{"compound": "amorphous In46Sn32Zn22 oxide", "method": "ML-r2SCAN+rVV10", "remark": "a learned potential made the glass", "energy of formation from the elements [eV per atom]": -1.7}
{"compound": "amorphous W79B11Si10", "method": "ML-r²SCAN", "remark": "a learned potential made the glass", "energy of formation from the elements [eV per atom]": 0.2}
{"compound": "amorphous Co43Ni43Zr14", "method": "ML-r²SCAN", "remark": "a learned potential made the glass", "energy of formation from the elements [eV per atom]": -0.1}
{"compound": "amorphous La51Hf45Sr4 oxide", "method": "ML-r2SCAN+rVV10", "remark": "a learned potential made the glass", "energy of formation from the elements [eV per atom]": -3.7}
{"compound": "amorphous B36Co44Fe12Si8", "method": "ML-r²SCAN", "remark": "a learned potential made the glass", "energy of formation from the elements [eV per atom]": -0.1}
{"compound": "amorphous Ge0.92Hf0.08O2", "method": "ML-r2SCAN+rVV10", "remark": "a learned potential made the glass", "energy of formation from the elements [eV per atom]": -1.9}
{"compound": "amorphous Ge22In27Se46Te5", "method": "ML-r2SCAN+rVV10", "remark": "a learned potential made the glass", "energy of formation from the elements [eV per atom]": -0.3}
{"compound": "amorphous Lu43In32Pd25 oxide", "method": "ML-r2SCAN+rVV10", "remark": "a learned potential made the glass", "energy of formation from the elements [eV per atom]": -2.5}
{"compound": "amorphous Ge29Sb10Se38Te23", "method": "ML-r2SCAN+rVV10", "remark": "a learned potential made the glass", "energy of formation from the elements [eV per atom]": -0.1}
{"compound": "amorphous N46Se54 (ρ = 2.569 g/cm³)", "method": "ML-r2SCAN+rVV10", "remark": "a learned potential made the glass", "energy of formation from the elements [eV per atom]": 0.3}
{"compound": "amorphous Al0.72Sr0.28OxNy (N/(N+O) = 0.7)", "method": "ML-r2SCAN+rVV10", "remark": "a learned potential made the glass", "energy of formation from the elements [eV per atom]": -1.9}
{"compound": "amorphous Si0.66B0.2Ca0.14OxNy (N/(N+O) = 0.44)", "method": "ML-r2SCAN+rVV10", "remark": "a learned potential made the glass", "energy of formation from the elements [eV per atom]": -2.1}
{"compound": "amorphous Sn61Al39 oxide", "method": "ML-r2SCAN+rVV10", "remark": "a learned potential made the glass", "energy of formation from the elements [eV per atom]": -2.2}
{"compound": "amorphous B28Ba15Fe57", "method": "ML-r²SCAN", "remark": "a learned potential made the glass", "energy of formation from the elements [eV per atom]": 0.1}
{"compound": "amorphous Hf52Al43Ta5 oxide", "method": "ML-r2SCAN+rVV10", "remark": "a learned potential made the glass", "energy of formation from the elements [eV per atom]": -3.5}
{"compound": "amorphous Ge65Sb2Sn17Te16", "method": "ML-r2SCAN+rVV10", "remark": "a learned potential made the glass", "energy of formation from the elements [eV per atom]": 0.1}
{"compound": "amorphous Sb90Ta10 oxynitride with 54% N", "method": "ML-r2SCAN+rVV10", "remark": "a learned potential made the glass", "energy of formation from the elements [eV per atom]": -0.9}
{"compound": "amorphous Al0.48Si0.25Y0.23B0.04O1.625", "method": "ML-r2SCAN+rVV10", "remark": "a learned potential made the glass", "energy of formation from the elements [eV per atom]": -3.3}
{"compound": "amorphous H13P35Si52 (ρ = 1.916 g/cm³)", "method": "ML-r2SCAN+rVV10", "remark": "a learned potential made the glass", "energy of formation from the elements [eV per atom]": 0.1}
{"compound": "amorphous Si0.74Mg0.18Al0.08Ox", "method": "ML-r2SCAN+rVV10", "remark": "a learned potential made the glass", "energy of formation from the elements [eV per atom]": -3.0}
{"compound": "amorphous Nb0.45La0.42Ti0.13O2.015", "method": "ML-r2SCAN+rVV10", "remark": "a learned potential made the glass", "energy of formation from the elements [eV per atom]": -3.3}
{"compound": "amorphous Si0.64B0.36OxNy (N/(N+O) = 0.06)", "method": "ML-r2SCAN+rVV10", "remark": "a learned potential made the glass", "energy of formation from the elements [eV per atom]": -2.7}
{"compound": "amorphous Ti0.54Zn0.24Zr0.12In0.1O1.71", "method": "ML-r2SCAN+rVV10", "remark": "a learned potential made the glass", "energy of formation from the elements [eV per atom]": -2.9}
{"compound": "amorphous B16Fe60Hf13W11", "method": "ML-r²SCAN", "remark": "a learned potential made the glass", "energy of formation from the elements [eV per atom]": 0.1}